Surrogate-model predictions

trigonal Zr5Te6(11-20)/tetragonal TaAs(001) junction | estimated r2SCAN+rVV10 | separation work 3.1 J/m2
tetragonal Ta5Ge3(110)/anti-ThCr2Si2-type Gd2BiO2(001) junction | estimated r2SCAN+rVV10 | separation work 2.9 J/m2
TiAl(101) on Li2O(111) (antifluorite structure) | estimated r2SCAN+rVV10 (remark: this method failed a lab check: a work of adhesion's change between two substrates) | ideal work of separation (W_sep) 0.8 J/m2
cubic Co2MnSi(111)/orthorhombic AgCuS(010) junction | estimated r2SCAN+rVV10 (remark: this method failed a lab check: work of separation) | separation work 2.5 J/m2
C40 NbGe2(10-10)/cubic Mg2Sn(110) junction | estimated r2SCAN+rVV10 (remark: this method failed a lab check: work of separation) | separation work 1.7 J/m2
L10 MnPt(110)/cubic Na2S(111) junction | estimated r2SCAN+rVV10 (remark: this method failed a lab check: work of separation) | separation work 0.7 J/m2
AlB2-type YSi2(10-11)/cubic VN(100) junction | estimated r2SCAN+rVV10 | separation work 1.2 J/m2
trirutile MgSb2O6(001)/fluorite CaF2(111) junction | estimated r2SCAN+rVV10 | separation work 1 J/m2
orthorhombic Ir2Si(001)/cubic KMgF3(100) junction | estimated r2SCAN+rVV10 (remark: this method failed a lab check: work of separation) | separation work 0.6 J/m2
K(110) coating on PbWO4(001) | estimated r2SCAN+rVV10 (remark: this method failed a lab check: a work of adhesion's change between two substrates) | ideal work of separation (W_sep) 0.9 J/m2
Heusler Co2FeGa(111)/tetragonal Ni2B(110) junction | estimated r2SCAN+rVV10 | separation work 6.1 J/m2
P63mc InN(11-20) on I-42d CdSnP2(100) | estimated r2SCAN+rVV10 | separation work 1.3 J/m2